# Approximate values from a learned model for known or invented materials

Within ML-DFT (r2SCAN), AgMoO<sub>8</sub>Tc<sub>2</sub> (No. 12) is found to have a crystal binding energy relative to isolated atoms of 5.1 eV per atom.

AlCo<sub>4</sub>Ga<sub>2</sub>Y (No. 166) was studied in ML-DFT (r2SCAN), where its crystal binding energy relative to isolated atoms equals 4.3 eV per atom.

Within ML-DFT (r2SCAN), HfSiZr<sub>2</sub> (No. 86) is found to have a crystal binding energy relative to isolated atoms of 6.2 eV per atom.

Ge<sub>4</sub>Lu<sub>4</sub>Ru (No. 115) was studied in ML-DFT (r2SCAN), where its crystal binding energy relative to isolated atoms equals 5.1 eV per atom.

Within ML-DFT (r2SCAN), Ca<sub>2</sub>O<sub>16</sub>Sn<sub>7</sub> (No. 148) is found to have a crystal binding energy relative to isolated atoms of 5.0 eV per atom.

Within ML-DFT (r2SCAN), ScTiCoCu8 (P4/mmm) is found to have a crystal binding energy relative to isolated atoms of 4.1 eV per atom.

Within ML-DFT (r2SCAN), Sr<sub>3</sub>SiO<sub>5</sub> (tristrontium silicate) (No. 160) is found to have a crystal binding energy relative to isolated atoms of 5.8 eV per atom.

NbO<sub>21</sub>Si<sub>3</sub>Ta<sub>2</sub>V<sub>3</sub> (No. 198) was studied in ML-DFT (r2SCAN), where its crystal binding energy relative to isolated atoms equals 6.5 eV per atom.

Within ML-r²SCAN+rVV10, Ba2SrB2Sn4 (R3m) is found to have a crystal binding energy relative to isolated atoms of 4.1 eV per atom.

CsPuSe3 (P-1) was studied in ML-r²SCAN+rVV10, where its crystal binding energy relative to isolated atoms equals 4.0 eV per atom.

Ce<sub>4</sub>P<sub>3</sub>Se (No. 65) was studied in ML-DFT (r2SCAN), where its crystal binding energy relative to isolated atoms equals 5.5 eV per atom.

Ac<sub>7</sub>Zn<sub>2</sub> (No. 162) was studied in ML-DFT (r2SCAN), where its crystal binding energy relative to isolated atoms equals 3.1 eV per atom.

Mo<sub>12</sub>O<sub>48</sub>ReSc<sub>7</sub> (No. 2) was studied in ML-DFT (r2SCAN), where its crystal binding energy relative to isolated atoms equals 6.1 eV per atom.

Within ML-DFT (r2SCAN), AlNa<sub>3</sub>P<sub>2</sub> (No. 14) is found to have a crystal binding energy relative to isolated atoms of 2.9 eV per atom.

SnSrTe<sub>4</sub>Zn (No. 43) was studied in ML-r²SCAN+rVV10, where its crystal binding energy relative to isolated atoms equals 3.2 eV per atom.

BCd<sub>7</sub>S<sub>29</sub>Y<sub>14</sub> (No. 227) was studied in ML-DFT (r2SCAN), where its crystal binding energy relative to isolated atoms equals 4.9 eV per atom.